Rough figures, taken from calculations and perturbed at random.

The approximate r²SCAN number for the transition level above valence band (-1/-3) of a defect pair of a substitutional Mg impurity at the Si site and a substitutional P impurity at the Si site in α-quartz SiO2 (remark: the host may rearrange around Mg_Si–P_Si(-3); Mg_Si–P_Si(-3) may not be converged) is 6.3 eV.
This section concerns the In0.5Ga0.5P/GaAs(001) heterojunction with an interfacial H interstitial (1.56×10¹⁴ cm⁻²), whose segregation energy (from the interior of GaAs) in approximate HSE is -0.14 eV.
The metastable transition level above valence band (-1/-2) for a vacancy on the Si sublattice in sinoite (Si2N2O) (remark: the host may rearrange around v_Si(-2); v_Si can rearrange into a lower defect), according to approximate PBE0, is about 2.59 eV.
Checked the approximate r²SCAN migration barrier (in all three dimensions) for vacancy-mediated In diffusion on the Sc sublattice in bixbyite Sc2O3 (Ia-3, cubic, q=-3) and got 2.46 eV.
In the case of the S-doped a-Ti0.50Si0.50/Si contact (sample 1, dopant on Si site 1 in the film, coordination 4 Ti + 1 Si), the segregation energy from the bulk from approximate r²SCAN (VASP, relaxed) is about -2.91 eV.
The approximate r²SCAN+rVV10 work of separation for the P63mc MoN(10-10)/Pnma SrRuO3(010) interface is 3.6 J/m².
Entry for a defect pair of a substitutional N impurity at the O site and a substitutional Na impurity at the Zn site in wurtzite ZnO (remark: a level of Na_Zn may be missing): approximate HSE binding energy (positive if they attract) (between neutral defects) = about 1.41 eV.
Next is a defect pair of a substitutional Al impurity at the Ti site and a substitutional Sc impurity at the Ti site in antiferrodistortive TiSrO3 (remark: sensitive to the host's soft mode; the perfect host can distort, which the reference lacks), where approximate HSE puts the metastable transition level above valence band (-1/-2) at 0.26 eV.
What does approximate HSE give for the metastable transition level below conduction band (+2/+1) of a defect pair of a substitutional Se impurity at the As site and a substitutional Sn impurity at the Ga site in zinc-blende GaAs? about 0.30 eV.
The approximate r²SCAN number for the segregation energy per defect of a Σ19(331) grain boundary in Cu with S for its tight atom is about -0.96 eV.
For a defect pair of a substitutional F impurity at the O site and a vacancy on the Ge sublattice in argutite (GeO2) (remark: F_O–v_Ge(+1) can rearrange into a lower defect; the host may rearrange around F_O–v_Ge(+1); the host may rearrange around F_O–v_Ge(0); F_O–v_Ge can rearrange into a lower defect), we find the approximate PBE0 transition level above valence band (+1/0) to be 1.42 eV.
Estimated conduction offset (film less substrate) for Pnma P2O5(100) grown on P213 RuSi(100) (approximate r²SCAN+rVV10 with HSE06 band edges): 0.3 eV.
Approximate r²SCAN (VASP, relaxed, force limit: 0.01, spin orbit: False) predicts the segregation energy from the bulk for a-Ti0.50Si0.50/Si interface model 3 with Sn_Si in plane 3 (site 1, 4 Si in the first shell) to be 0.10 eV.
